Machine-learning estimates, not calculations

With ML-estimated hybrid DFT (HSE06), we obtain for Nb on Zr's site next to interstitial Cu in monoclinic ZrO2 (P21/c) an association energy (neutral defects, positive if bound) of 0.94 eV. Calculations on Mg on Si's site next to interstitial Fe in α-quartz SiO2 (P3221) with surrogate hybrid DFT (HSE06) yield an association energy ((Mg(Si)–Fe(i)) (q = 0) from Mg(Si) (q = -1) + Fe(i) (q = +1), positive if bound) of 3.16 eV. Calculations on interstitial F next to interstitial N in 4H-SiC (P63mc) with ML-hybrid DFT (HSE06) yield an association energy ((F(i)–N(i)) (q = 0) from F(i) (q = -1) + N(i) (q = +1), positive if bound) of 1.81 eV. Calculations on a complex of arsenic on the gallium site and iron on the gallium site in wurtzite GaN with surrogate hybrid DFT (HSE06) yield an association energy ((As(Ga)–Fe(Ga)) (q = 0) from As(Ga) (q = 0) + Fe(Ga) (q = 0), positive if bound) of 0.44 eV. With ML-hybrid DFT (HSE06), we obtain for a complex of carbon on the oxygen site and potassium in an interstitial position in polar orthorhombic HfO2 (Pca21) an association energy ((C(O)–K(i)) (q = -3) from C(O) (q = -2) + K(i) (q = -1), positive if bound) of 0.31 eV. With ML-estimated hybrid DFT (HSE06), we obtain for Ba on Al's site next to F on O's site in α-Al2O3 (R-3c) an association energy ((Ba(Al)–F(O)) (q = -2) from Ba(Al) (q = -1) + F(O) (q = -1), positive if bound) of 1.29 eV. With ML-predicted hybrid DFT (HSE06), we obtain for Be on Zr's site next to Cd on Zr's site in ZrSiO4 (I41/amd) an association energy ((Be(Zr)–Cd(Zr)) (q = 0) from Be(Zr) (q = 0) + Cd(Zr) (q = 0), positive if bound) of 1.11 eV. Calculations on a complex of carbon on the oxygen site and yttrium on the beryllium site in wurtzite BeO (P63mc) with surrogate hybrid DFT (HSE06) yield an association energy (Fermi energy at mid-gap, positive if bound) of 2.49 eV. Calculations on migration of the iron interstitial in ordered ferroelectric Hf0.5Zr0.5O2 (charge state +1) with ML-estimated DFT (r2SCAN) yield a migration barrier of 1.88 eV. With ML-predicted hybrid DFT (HSE06), we obtain for a complex of fluorine in an interstitial position and nitrogen in an interstitial position in cubic In2O3 (remark: shallow levels aren't counted) a donor level (+/0) above E_v of 1.68 eV. With ML-predicted hybrid DFT (HSE06), we obtain for Ga on P's site next to Ge on Ga's site in zinc-blende GaP (F-43m) an association energy (neutral defects, positive if bound) of 2.29 eV. With ML-predicted hybrid DFT (HSE06), we obtain for a complex of iron on the silicon site and tin on the hafnium site in hafnon (HfSiO4) (remark: shallow levels aren't counted) a double acceptor level (-/2-) below E_c of 2.63 eV. With ML-predicted hybrid DFT (HSE06), we obtain for Ba on In's site next to Hf on In's site in zinc-blende InP (F-43m) an association energy ((Ba(In)–Hf(In)) (q = +1) from Ba(In) (q = 0) + Hf(In) (q = +1), positive if bound) of 0.19 eV. Calculations on a complex of indium on the titanium site and carbon in an interstitial position in tetragonal SrTiO3 (I4/mcm) with ML-estimated hybrid DFT (HSE06) (remark: shallow levels aren't counted) yield a transition level (3+/+) above E_v of 2.11 eV. With ML-predicted hybrid DFT (HSE06), we obtain for a complex of phosphorus on the gallium site and tantalum on the gallium site in beta-Ga2O3 (C2/m) (remark: shallow levels aren't counted) a double donor level (2+/+) below E_c of 0.68 eV. Calculations on interstitial Cr next to interstitial Cr in rutile GeO2 (P42/mnm) with estimated hybrid DFT (HSE06) yield an association energy (Fermi energy at the valence band edge, positive if bound) of -1.98 eV.